Within ML-r²SCAN, MnSiNiGeRh$_{4}$ in #225 is found to have a ΔH$_{f}$ of -0.55 eV/atom. Within ML-r²SCAN, Be$_{3}$Cu$_{3}$Se$_{4}$S$_{2}$O$_{24}$ in #2 is found to have a ΔH$_{f}$ of -1.24 eV/atom. CdAl4P4Se in R3m was studied in ML-r2SCAN+rVV10, where its ΔH$_{f}$ equals -0.71 eV/atom. YCu7Si2Pd10Pt3 in R3m was studied in ML-r²SCAN, where its ΔH$_{f}$ equals -0.39 eV/atom. Within ML-r2SCAN+U, Si2MnTeO6 in Pnma is found to have a ΔH$_{f}$ of -2.37 eV/atom. CaMnO2 in Pmmn was studied in ML-r2SCAN+U, where its ΔH$_{f}$ equals -2.61 eV/atom. Within ML-r²SCAN, Ac$_{2}$Au$_{2}$Pb in #127 is found to have a ΔH$_{f}$ of -0.87 eV/atom. ThGe in #62 was studied in ML-GGA-PBEsol, where its ΔH$_{f}$ equals -0.72 eV/atom. Within ML-r²SCAN, Sr$_{2}$MnSnSb$_{5}$Pd$_{3}$Pt$_{3}$ in #115 is found to have a ΔH$_{f}$ of -0.72 eV/atom. PbZnMoO$_{6}$ in #150 was studied in ML-r²SCAN, where its ΔH$_{f}$ equals -1.59 eV/atom. Within ML-r²SCAN, V$_{3}$Ga$_{4}$ in #129 is found to have a ΔH$_{f}$ of -0.22 eV/atom. Within ML-HSE06+D3, PCl$_{2}$F in #62 is found to have a ΔH$_{f}$ of -1.30 eV/atom. Within ML-r²SCAN, Y$_{4}$OBr in #129 is found to have a ΔH$_{f}$ of -1.47 eV/atom. Within ML-r2SCAN+D4, V$_{2}$Ga$_{3}$Ag$_{10}$O$_{8}$F$_{12}$ in #38 is found to have a ΔH$_{f}$ of -1.74 eV/atom. Within ML-r2SCAN+rVV10, Na$_{8}$Au$_{2}$Te$_{5}$F$_{30}$ in #2 is found to have a ΔH$_{f}$ of -2.41 eV/atom. Within ML-r2SCAN+U, Y$_{2}$CoRhO$_{6}$ in #2 is found to have a ΔH$_{f}$ of -2.55 eV/atom. Within ML-GGA-PBEsol, Mg$_{2}$RhIn$_{3}$ in #51 is found to have a ΔH$_{f}$ of -0.28 eV/atom. Cd$_{3}$SeS$_{2}$ in #10 was studied in ML-r2SCAN+rVV10, where its ΔH$_{f}$ equals -0.70 eV/atom. Sr2Mg3S5 in Pmn21 was studied in ML-r2SCANh, where its ΔH$_{f}$ equals -1.95 eV/atom. Ca$_{2}$MgTi$_{3}$N$_{6}$ in #29 was studied in ML-HSE, where its ΔH$_{f}$ equals -1.41 eV/atom. HfZrS4O2 in P21/m was studied in ML-r2SCAN+rVV10, where its ΔH$_{f}$ equals -2.12 eV/atom. Zn$_{2}$Cu$_{2}$Ag$_{2}$W$_{3}$F$_{15}$ in #132 was studied in ML-r²SCAN, where its ΔH$_{f}$ equals -1.98 eV/atom. CuMgTe$_{2}$ in #122 was studied in ML-r²SCAN, where its ΔH$_{f}$ equals -0.45 eV/atom. Within ML-r2SCAN+rVV10, K$_{3}$Cs$_{3}$EuI$_{8}$ in #166 is found to have a ΔH$_{f}$ of -1.72 eV/atom.